At the ML-r2SCAN level, dilute-limit O incorporation in body-centered cubic arsenic shows a solution enthalpy referenced to the pure solute element of -0.80 eV.

According to ML-r2SCAN, crystalline IrMo on amorphous HfO2 with 2 O/nm² between them (remark: a learned potential made the glass) has an unrelaxed work of adhesion of 2.91 J/m².

According to ML-HSE06, Th2N2S(0001) surface (P-3m1, No. 164) (from the bulk band edges) has an E_vac − E_VBM of 5.82 eV.

At the ML-r2SCAN+D3 level, a-As10Sb33Te57 (remark: a learned potential made the glass) shows a formation energy per atom of 0.02 eV atom⁻¹.

According to ML-r2SCAN with HSE06 band edges, I on O's site in TeO2 (P41212) (in the growth that favours it most) (remark: further charges may be stable) has a formation energy ΔEf with the Fermi level at the center of the bandgap of 2.45 eV.

According to ML-HSE06 + SOC, the interface of Si with Sn0.09375Ge0.90625 (substrate: GaAs(110)) (remark: this method failed a lab check) has a conduction-band edge of Ge0.90625Sn0.09375 above that of Si of 0.32 eV.

At the ML-r2SCAN level, TiBe2 (P6/mmm) shows a direction-averaged coefficient of linear thermal expansion (CLTE) at 300 K of 8.5 10⁻⁶/K.

At the ML-r2SCAN level, Hf6FeReMo10 (Immm) shows a modulus of rigidity (G) of 81 GPa.

At the ML-r2SCAN+rVV10 level, L12 NbIr3(100)/tetragonal BaAl2Te4(100) (remark: this method failed a lab check) shows a work of separation W_sep of 2.24 J/m².

According to ML-PBEsol + SOC, ruthenium diselenide (P-3m1, No. 164) has an electron-phonon resistivity at 300 K of 64 μΩ cm.

According to ML-r2SCAN+rVV10 with HSE06 band edges, a vacancy on the As sublattice in Sr2AsTe2 (C2/m, No. 12) (remark: further charges may be stable) has a (+/0) defect level above the top of the valence band of 0.45 eV.

At the ML-r2SCAN+rVV10 level, a neutral vacancy on the Sn sublattice in SnSb5Te4 (I4/mmm, No. 139) (at the Sn-rich extreme) shows an energy of formation of 0.24 eV.